Predictions of a model fitted to DFT (not calculations)

With ML-HSE06 hybrid DFT, we obtain for an O-on-Gd antisite defect in GdTaO₃ (Amm2) (remark: further charges may be stable) a transition level above valence band (+1/0) of 0.2 eV.